Learned estimates of DFT results (not first-principles results):

Q: What does ML-r²SCAN with HSE06's shift give for melt-quenched amorphous La0.69Al0.18Hf0.13O1.565 (remark: a learned potential made the glass; this method failed a lab check)?
A: The estimated optical band gap (Tauc) is 5.3 eV.